README: all listed values are machine-learned estimates of what the stated method would give and should not be cited as calculations or measurements. Some random noise has been added.

Method: ML-estimated r2SCAN; property: relaxed work of adhesion; structure: a film of Tl(0001) on Ti-ended Ti2AlN(0001) (211 MAX structure) with Mg impurities at 1.2e15 cm⁻² at the interface (remark: not checked against measurements); value: 0.98 J/m².
Note that the ML-estimated r2SCAN+rVV10 film-substrate work of separation (including relaxation, with the impurity remaining on the surface where it is more stable) for Sn(100) bonded to YF3(010) (β-YF3 structure) with 1.4e15 atoms/cm² of H in between (remark: this method failed a lab check: a work of adhesion's change between two substrates) is 0.26 J/m2.
Checked the ML-estimated r2SCAN+rVV10 relaxed work of separation (impurity left on the energetically preferred surface) for the Bi(0001)/TaN-ended tungsten carbide-type TaN(10-11) stack with 2.00 ML of N between the layers (remark: this method has passed no lab check, and failed one on pairs that react) and got 0.57 J/m².
The work of adhesion (energy per area to part the interface into relaxed surfaces, leaving the impurity where the energy is lower) obtained with ML-estimated r2SCAN+rVV10 for the Pt(111)/PdCoO2(01-12) (delafossite structure) boundary decorated with 6.8 atoms/nm² of S (remark: this method has passed no lab check, and failed one on pairs that react) is about 0.8 J/m².
In this work, the relaxed separation work (lower of the values for leaving the impurity on the film or on the substrate) for a layer of Hf(0001) on a substrate of Mo-ended Mo3Si(110) (A15 structure) with 9.9e14 atoms/cm² of Cl sandwiched between them (remark: this method has passed no lab check, and failed one on pairs that react) at the ML-estimated r2SCAN+rVV10 level is about 0.81 J/m².
The short answer is that the ML-estimated r2SCAN+rVV10 impurity-modified work of separation for Ca(111) bonded to N-ended ε-Fe2N-type Ta2N(11-21) with O at a coverage of 0.88 ML in between (remark: this method has passed no lab check, and failed one on pairs that react) is 1.38 J/m².
